Estimated by a model fitted to DFT

compound & theory & remark & work of separation [J/m²] \\
\hline
P4/mmm FePt(100) on I4/mcm Mo2B(001) & ML-predicted r2SCAN+rVV10 & - & 5.13 \\
Os(0001) on top of NaTaO$_{3}$(001) & ML-predicted r2SCAN+rVV10 & this method failed a lab check: a work of adhesion's change between two substrates & 1.14 \\
Pm-3m CsBr(110) on Ama2 Sr2SnS4(010) & ML-predicted r2SCAN+rVV10 & - & 0.5 \\
Co(0001) on top of α-cristobalite-type SiO$_{2}$(001) & ML-predicted r2SCAN+rVV10 & this method failed a lab check: a work of adhesion's change between two substrates & 2.03 \\
I41md TaAs(101) on Cmcm ScSi(111) & ML-predicted r2SCAN+rVV10 & - & 2.37 \\
Au(111) [Fm$\bar{3}$m]/GaSb(100) [F$\bar{4}$3m] interface & ML-predicted r2SCAN+rVV10 & this method failed a lab check: work of separation & 1.38 \\
P4/nmm ZrS(001) on Pnma SrIn2O4(001) & ML-predicted r2SCAN+rVV10 & this method failed a lab check: work of separation & 1.06 \\
MnGa(001) [P4/mmm]/Ca$_{2}$AsI(10$\bar{1}$4) [R$\bar{3}$m] interface & ML-predicted r2SCAN+rVV10 & this method failed a lab check: work of separation & 1.2 \\
RuAl(110) on top of WSi$_{2}$(101) & ML-predicted r2SCAN+rVV10 & this method has passed no lab check, and failed one on pairs that react & 4.03 \\
HfSiO$_{4}$(100) [I4$_{1}$/amd]/Pr$_{2}$O$_{3}$(0001) [P$\bar{3}$m1] interface & ML-predicted r2SCAN+rVV10 & - & 1.74 \\
F-43m LiZnN(110) on Pnma Ca3SiO(001) & ML-predicted r2SCAN+rVV10 & - & 1.2 \\
Al(001) on top of TeO$_{2}$(101) & ML-predicted r2SCAN+rVV10 & this method failed a lab check: a work of adhesion's change between two substrates & 1.84 \\
NiB(111) [Cmcm]/NaScO$_{2}$(10$\bar{1}$4) [R$\bar{3}$m] interface & ML-predicted r2SCAN+rVV10 & this method failed a lab check: work of separation & 0.96 \\
TaGe$_{2}$(10$\bar{1}$1) [P6$_{2}$22]/SrAg$_{5}$(11$\bar{2}$1) [P6/mmm] interface & ML-predicted r2SCAN+rVV10 & - & 1.86 \\
ScAl$_{3}$(100) [Pm$\bar{3}$m]/Ba$_{2}$ZnO$_{3}$(001) [C2/c] interface & ML-predicted r2SCAN+rVV10 & this method failed a lab check: work of separation & 1.3 \\
DyH$_{2}$(111) [Fm$\bar{3}$m]/InVO$_{4}$(010) [Cmcm] interface & ML-predicted r2SCAN+rVV10 & this method failed a lab check: work of separation & 2.17 \\